ML-r²SCAN predicts that NaZnGeO₃(OH) [P2₁2₁2₁] has a highest longitudinal piezoelectric coefficient g of 21 mV m/N.

ML-r²SCAN gives ZnY₂Sb₂O₇ [R32] a density of states effective mass for electrons of 2.0 mₑ.

ML-r²SCAN predicts that intermetallic SrPdZn₂Ta [Imm2] has an ε_2^inter(5 eV) of 5.7.

ML-HSE gives Ba₃CaZr₃O₁₀ (barium calcium zirconium oxide) [Cmcm] an optical reflectivity at photon energies below E_g of 0.11.